# Values estimated by a neural network (not calculations)

We ran ML-r2SCAN+rVV10 on CsHoSiS4 (space group No. 19) and found that its B/G is 1.81.

When CaCo2Pt2 (space group No. 139) is calculated with ML-r2SCAN meta-GGA, the B/G is 2.62.

We ran ML-r2SCAN meta-GGA on La6Ti3Sn9Bi2Sb15 (space group C2/m) and found that its B/G is 1.63.

We ran ML-r2SCAN meta-GGA on LaSc2Rh (space group Pnma) and found that its B/G is 2.96.